crystal & space group & case & functional & remark & result \\
\hline
InP(100) contacted by CaPb3 & - & - & ML-DFT (r2SCAN) & - & interfacial energy γ 0.0 J/m^2 \\
PbBi2O4 & P1, #1 & - & ML-DFT (r2SCAN) & - & ε_s 28 \\
Pm-3m LuMg(110) on P42/mmc PtS(101) & - & - & ML-r2SCAN+rVV10 & this method failed a lab check & ideal work of separation (W_sep) 3.2 J/m^2 \\
Ba2La2MgSe6 & Cmcm, #63 & - & ML-hybrid DFT (HSE06) & - & estimated energy gap 2.1 eV \\
K2(PF6)F2 & C2/m & - & ML-DFT (r2SCAN) & - & estimated energy gap 2.6 eV \\
B3GeSbAs2 & Imm2, #44 & (411) facet & ML-r2SCAN+rVV10 & - & specific surface energy 1.5 J/m^2 \\
amorphous Ge32Ga6Si8S31Te23 & - & - & ML-r2SCAN+D3 & a learned potential made the glass & energy of formation -0.2 eV atom⁻¹ \\
Pb(100) (Fm-3m)/Bi2MoO6(110) (Pca21) Schottky contact & - & - & ML-r2SCAN+rVV10 with HSE06 band edges & this method failed a lab check & electron injection barrier 0.1 eV \\